Ca7Mn6Cu2W2O36 (space group No. 2) by ML-HSE → clamped-ion dielectric permittivity ε(∞) 3.86
rubidium scandium double tungstate (space group No. 82) by ML-r²SCAN → r2SCAN-calculated ε_inf 3.77
ordered Hg0.5Zn0.5Se0.5S0.5 (space group No. 160) by ML-HSE → clamped-ion dielectric permittivity ε(∞) 7.12
potassium metatitanate (space group No. 64) by ML-r²SCAN → r2SCAN-calculated ε_inf 2.86
YPaGe2O8 (space group I-4m2) by ML-r²SCAN → clamped-ion dielectric permittivity ε(∞) 4.11
Cs2SrI4 (space group No. 139) by ML-r²SCAN → r2SCAN-calculated ε_inf 2.88
AsO(PO4) (space group No. 15) by ML-HSE → clamped-ion dielectric permittivity ε(∞) 3.05
HgTiSO6 (space group No. 60) by ML-r²SCANh → clamped-ion dielectric permittivity ε(∞) 4.12
YCO (space group C2/m) by ML-r²SCAN → r2SCAN-calculated ε_inf 4.07
PbHfSe3 (space group No. 2) by ML-HSE → clamped-ion dielectric permittivity ε(∞) 9.3
Mg3Ta2O8 (space group No. 88) by ML-HSE → clamped-ion dielectric permittivity ε(∞) 3.57
La5Zn3P3O5Br2 (space group P4/nmm) by ML-r²SCAN → clamped-ion dielectric permittivity ε(∞) 6.68